Estimates from a network trained on simulations for known or invented materials.

Formula  Symmetry  System  Theory  Remark  Result
Cs2TbPrO4  Pm  -  ML-r2SCAN  -  static dielectric constant 17.9
Pa<sub>5</sub>Ga<sub>4</sub>Ge  P4/mmm  -  ML-r2SCAN  -  Drude plasma energy ħΩ_p 3.34 eV
Hf7CrCo8S24  Imm2  -  ML-r2SCAN+rVV10  -  shear modulus of elasticity 38.6 GPa
CaGaPt2  P4/mmm  (001) surface  ML-r2SCAN  -  surface formation energy 0.93 J m⁻²
Ga<sub>10</sub>Ge<sub>2</sub>O<sub>19</sub>  Cmc2<sub>1</sub>  -  ML-r2SCAN  -  formation energy -1.98 eV/atom
Fm-3m PbSe(100) on I4/mmm Ba2ZnN2(001)  -  -  ML-r2SCAN+rVV10  this method failed a lab check  separation work 0.89 J m⁻²
Pm-3m YAg(110) on an Immm Na<sub>2</sub>PtO<sub>2</sub>(001) substrate  -  -  ML-r2SCAN+rVV10  this method failed a lab check  separation work 1.21 J m⁻²
Li<sub>3</sub>GaP<sub>2</sub>(001) surface  Cmce  -  an ML model of the study of adsorption in HSE06+D4 (starting from r2SCAN's structures)  -  adsorption energy E<sub>ads</sub> of CO calculated using HSE06 with the D4 dispersion correction -0.41 eV